These calculated values have been blurred a little, so none is exact

approximate r²SCAN run on BN (F-43m), Be migration by the interstitial mechanism, zinc-blende, charge +2 finished: migration barrier in all three dimensions = 1.92 eV
approximate HSE06 run on hafnium zirconate (No. 7), Ta_Hf–Al_Zr complex, an ordered alloy (remark: the host may rearrange around Al_Zr–Ta_Hf(+2); the host may rearrange around Al_Zr(+1)) finished: association energy (Al_Zr^{+} + Ta_Hf^{+} → (Al_Zr–Ta_Hf)^{2+}, energy released on pairing) = 0.41 eV
approximate HSE06 run on wurtzite GaN (P63mc), Li on Ga's site next to P on N's site (remark: Li_Ga–P_N can rearrange into a lower defect) finished: association energy (neutral defects, energy released on pairing) = 1.46 eV
approximate HSE06 run on sinoite (disilicon dinitride oxide), C_N–C_N complex finished: association energy (neutral defects, energy released on pairing) = 0.65 eV
approximate HSE06 run on 4H-carborundum (No. 186), O_i–O_i complex (remark: O_i–O_i(+2) can rearrange into a lower defect) finished: (2+/0) CTL below the CBM = 2.71 eV
approximate HSE06 run on aluminium nitride, Li_Al–Hf_Al complex finished: association energy (Hf_Al^{+} + Li_Al^{2-} → (Hf_Al–Li_Al)^{-}, energy released on pairing) = 1.47 eV
approximate HSE06 run on beta-trisilicon tetranitride (No. 176), Mg_Si–Hf_Si complex finished: (−/2−) CTL above the VBM = 1.58 eV
approximate HSE06 run on baddeleyite (zirconium(IV) oxide), Sr_Zr–N_O complex finished: association energy (N_O^{4+} + Sr_Zr^{-} → (N_O–Sr_Zr)^{3+}, energy released on pairing) = 2.35 eV